Rough figures, taken from calculations and perturbed at random.

Density functional theory with approximate dielectric-dependent hybrid + spin-orbit coupling puts the conduction band offset Ec(β-Ga2O3) − Ec(β-Al1.5Ga0.5O3) for the junction between β-(AlxGa1−x)2O3 (x = 0.75) and β-Ga2O3 on a (010) β-AlGaO3 substrate at about -1.72 eV.
Within approximate r²SCAN, the migration barrier for 3D percolation for diffusion of interstitial In in anatase TiO2 (charge state +3) comes to 0.4 eV.
Evaluating the E_seg at the most stable site for Cl solute in Ni at 750 K with approximate r²SCAN gives -1.94 eV.
Using approximate r²SCAN, we find that the unrelaxed work of separation for a crystalline Ta3Re/a-ZrO2 stack, with 2 interfacial O atoms per nm² (remark: a learned potential made the glass) is about 3.2 J/m^2.
The value we adopt for the approximate r²SCAN impurity energy difference (Al0.25Ga0.75N bulk minus GaN bulk) of Al0.25Ga0.75N on (0001) GaN with Bi substitution for N at the interface (2.85×10¹⁴ cm⁻²) is 0.50 eV.
Entry for the junction between KTaO3 and SrHfO3 on a (001) SrHfO3 substrate (remark: this method failed a lab check: barrier for electrons): approximate dielectric-dependent hybrid + spin-orbit coupling conduction band offset Ec(SrHfO3) − Ec(KTaO3) = about 2.42 eV.
The highest TS energy among impurity hops for B migration by the vacancy mechanism in Ge (Fd-3m, diamond-cubic, on Ge's site, paired with a vacancy of Ge, charge -1) (remark: At the lowest form or the saddle a carrier is only weakly bound, and spreads over much of the supercell), according to approximate r²SCAN, is about 2.3 eV.
Approximate r²SCAN puts the Eb(sol–vac) (attraction positive) for the W–vacancy pair moving on the Ni sublattice in fcc Ni at about 0.0 eV.
Modelling Sn on Ga's site next to interstitial O in beta-Ga2O3 (C2/m) with approximate HSE, one finds that the binding energy Eb (Sn_Ga⁺¹ + O_i⁻² ⇌ (Sn_Ga-O_i)⁻¹, energy cost of separating the pair) is 1.57 eV.
Entry for Mg substituting for Ge or Si at the Si0.5Ge0.5/Si(001) heterointerface (1.69×10¹⁴ cm⁻²) (remark: the alloy is an ordered stand-in): approximate HSE dopant energy on the Ge lattice site in the second Si0.5Ge0.5 atomic layer from the interface, relative to the primary interface site = about 0.17 eV.
We report the approximate r²SCAN energy barrier for migration within the (0 0 1) plane for diffusion of interstitial In in bulk 2H-WSe2 (charge state +1) (remark: r2SCAN's barrier changed by -0.24 eV from the smaller supercell to the larger, so it may not be converged in the cell's size) as 0.62 eV.
Modelling monolayer TiS3 on W(110) (remark: the sheet didn't stay whole) with approximate r2SCAN+rVV10, one finds that the unrelaxed work of separation W_sep is 5.71 J/m^2.
In the case of the (C_Si–Ga_Si) defect complex in 4H-SiC, the binding energy Eb (neutral defects, energy cost of separating the pair) from approximate HSE is about -0.30 eV.
The approximate HSE (0/-2) CTL below the CBM for the (C_B–Mg_B) defect complex in h-BN (remark: C_B–Mg_B(-2) has rearranged away from the named sites) is 0.28 eV.
Approximate dielectric-dependent hybrid + spin-orbit coupling puts the valence band offset Ev(YAl0.25In0.75O3) − Ev(PbHfO3) for the junction between YAlxIn1−xO3 (x = 0.25) and PbHfO3 on a (001) BaHf0.5Ge0.5O3 substrate at about -0.83 eV.
The entry for Se for Si in plane 1 (site 4, with 3 Ti and 2 Si as neighbours) at a contact of amorphous Ti0.50Si0.50 on Si, wide sample 4 records the approximate HSE06 + spin-orbit coupling bulk-to-site segregation energy as -2.70 eV.
Approximate r²SCAN segregation energy relative to bulk silicon for antimony occupying Ge or Si lattice sites at the interface of germanium on (001)-oriented silicon (1.69×10¹⁴ cm⁻²): about -0.01 eV.
The approximate r²SCAN value of the migration barrier for 3D percolation for the In–vacancy pair moving on the Si sublattice in diamond-cubic Si (charge state 0, unpaired electrons: 1) is 2.0 eV.
